Estimates for ideal, clean interfaces

RuAl(110) on SrTl(111); ML-estimated r2SCAN+rVV10; interfacial work of separation: 2.09 J/m2
NbPd3(101) on W5Si3(101); ML-estimated r2SCAN+rVV10; interfacial work of separation: 4.78 J/m2
Pd3Te2(110) on FePt(001); ML-estimated r2SCAN+rVV10; interfacial work of separation: 3.12 J/m2
RuB2(001) on IrSi(010); ML-estimated r2SCAN+rVV10; interfacial work of separation: 3.64 J/m2
C2/m CuAl(10-1) on I41/a CaWO4(101); ML-estimated r2SCAN+rVV10 (remark: this method failed a lab check: work of separation); interfacial work of separation: 0.91 J/m2
FeNi3(111) on Ta2C(0001); ML-estimated r2SCAN+rVV10; interfacial work of separation: 5.34 J/m2
Sr2Nb5O9(001) on GaP(110); ML-estimated r2SCAN+rVV10 (remark: this method failed a lab check: work of separation); interfacial work of separation: 0.91 J/m2
MoP2(111) on fcc Co(110); ML-estimated r2SCAN+rVV10; interfacial work of separation: 3.57 J/m2
P63/mcm Mn5Ge3(10-10) on P63/m Ti3Se4(10-10); ML-estimated r2SCAN+rVV10; interfacial work of separation: 1.43 J/m2
Os(0001) deposited on Al2O3(100) (β-gallia structure); ML-estimated r2SCAN+rVV10 (remark: this method failed a lab check: a work of adhesion's change between two substrates); interfacial work of separation: 0.72 J/m2
Pm-3m Ti3InN(100) on R-3m Sr2NI(0001); ML-estimated r2SCAN+rVV10 (remark: this method failed a lab check: work of separation); interfacial work of separation: 0.31 J/m2
P63/mmc InSe(0001) on Pnnm Bi2O2S(021); ML-estimated r2SCAN+rVV10; interfacial work of separation: 0.26 J/m2